Calculated results with some random noise added

Compound & Space group & System & Method & Remark & Result \\
\hline
HfZrO4 & Pc & La on Zr's site next to a vacancy of O, an ordered alloy & approximate HSE06 & - & pair binding energy (positive = bound) for (La_Zr–V_O)^{3-} formed from La_Zr^{1-} + V_O^{2-} 0.49 eV \\
wurtzite AlN & P63mc & Be on Al's site next to Sc on Al's site & approximate HSE06 & - & pair binding energy (positive = bound) for (Be_Al–Sc_Al)^{0} formed from Be_Al^{0} + Sc_Al^{0} 0.14 eV \\
polar orthorhombic HfO2 & - & vacancy-mediated magnesium diffusion on the hafnium sublattice, 6- charge state & approximate HSE06 & The guest and the vacancy have formal charges of one sign, so they may repel, and be kept together only by the definition & migration energy along [0 0 1] 2.27 eV \\
monoclinic ZrO2 & P21/c & Al on Zr's site next to Ga on Zr's site & approximate HSE06 & the host may rearrange around Al_Zr–Ga_Zr(+1); the host may rearrange around Al_Zr(+1) & pair binding energy (positive = bound) for (Al_Zr–Ga_Zr)^{1+} formed from Al_Zr^{1+} + Ga_Zr^{0} 1.51 eV \\